Crystal & Symmetry & Case & Functional & Remark & E_f(q = +2, EF = E_VBM) [eV] \\
\hline
Ca2Nb2O7 & C2/m & interstitial Ca, in the growth that favours it most & ML-r²SCAN with HSE06 band edges & further charges may be stable & -5.87 \\
ordered NaInTe1.5Se0.5 & C2 & Se vacancy, in the growth limit that most favours this defect & ML-r²SCAN+rVV10 with HSE06 band edges & further charges may be stable & 0.36 \\